Estimates for ideal, clean interfaces

ML-estimated r2SCAN+rVV10 run on BeO (0001)A deposited on KPrTe2 (0001) finished: work per unit area to separate the interface into two free surfaces = 0.54 J m-2
ML-estimated r2SCAN+rVV10 run on TaNi3 (010) deposited on Fe3Al2Si4 (001) finished: work per unit area to separate the interface into two free surfaces = 5 J m-2
ML-estimated r2SCAN+rVV10 run on P4/mmm NbRu(110) on R-3m Ti5Al2C3(0001) finished: work per unit area to separate the interface into two free surfaces = 4.93 J m-2
ML-estimated r2SCAN+rVV10 run on MoSe2 (0001) deposited on rhombohedral CuAlO2 (01-12) finished: work per unit area to separate the interface into two free surfaces = 0.46 J m-2